Cs2NaYF6 (cesium sodium yttrium fluoride) (Pm) by ML-r²SCAN → electronic contribution to the dielectric constant 2.16